* RhAlCuO₄ (No. 91): ML-DFT-r2SCAN (remark: without LO-TO splitting) highest optical phonon frequency at Γ 698 cm^-1
* ZnMg₂O₃ (No. 63): ML-DFT-r2SCAN K0 155 GPa
* Sn₂Ni₂₁Np₇Ca₆O₄₃ (No. 2): ML-PBEsol+U (remark: without LO-TO splitting) highest optical phonon frequency at Γ 635 cm^-1
* Mn₂CrSi₆ (No. 21), (113) face, from the bulk band edges: ML-DFT-r2SCAN ionization energy 4.6 eV
* AuAg₂La₆ (No. 164): ML-DFT-r2SCAN predicted band gap Eg 0.0 eV
* RaBa₂Si₂₁P₃₀ (No. 1): ML-r2SCANh formation energy per atom -0.4 eV atom⁻¹
* Y₂TeSe (No. 141): ML-r2SCAN+rVV10 ωp 4.3 eV
* V₂ScN₃ (No. 47), (100) face: ML-RPBE oxygen adsorption energy calculated with the RPBE functional -0.5 eV
* Al₄MnAs₄Te (No. 160): ML-DFT-HSE06 formation energy per atom -0.6 eV atom⁻¹
* amorphous Se51Al45Ti4 oxynitride with 28% N: an ML model of a learned potential mass density (ρ) 3.7 g/cm3
* MnTaMoO6 (P42nm): ML-r2SCAN+U K0 193 GPa
* Ca solute in Ni at 750 K: ML-DFT-r2SCAN Gibbs energy of GB segregation -1.6 eV
* Ti4CoPd3 (P4/mmm): ML-DFT-r2SCAN predicted band gap Eg 0.0 eV
* PaSrF₇ (No. 11), lithium at the strontium position (LiSr), in the growth that favours it most: ML-r2SCAN with HSE06 band edges (remark: further charges may be stable) defect formation enthalpy with the Fermi energy at midgap 0.9 eV
* Hg3ZnTe4 (P-43m), interstitial Te: ML-DFT-HSE06 (remark: further charges may be stable) (1+/0) level relative to the valence band maximum 0.3 eV
* WSi₂N₄ monolayer/PdBi₂: ML-r2SCAN+rVV10 energy per unit area to separate the interface into unrelaxed slabs 0.3 J/m2
* Sm3AlO6 (R-3): ML-DFT-r2SCAN (remark: without LO-TO splitting) highest optical phonon frequency at Γ 656 cm^-1
* BiOBr monolayer/In(101): ML-r2SCAN+rVV10 with HSE06 band edges (remark: this method failed a lab check) electron Schottky barrier -0.4 eV
* MgZn₃Te₄ (No. 121), (102) face: ML-r2SCAN+rVV10 ionization energy 5.6 eV
* monolayer h-BN on AuIn2(111): ML-r2SCAN+rVV10 energy per unit area to separate the interface into unrelaxed slabs 0.3 J/m2
* Mn₄LiO₅ (No. 87), (001) face: ML-DFT-r2SCAN surface energy per unit area 0.8 J/m2
* Pnma SrNbO₃(010) deposited on P4/nmm SnO(001): ML-r2SCAN+rVV10 (remark: this method failed a lab check) ideal work of separation (W_sep) 0.9 J/m2
* Pu₃UTl₄S₈ (No. 166): ML-r2SCAN+rVV10 ωp 0.3 eV
* iridium (Ir) (No. 225), dilute As impurity: ML-DFT-r2SCAN impurity solution energy relative to its pure element 1.6 eV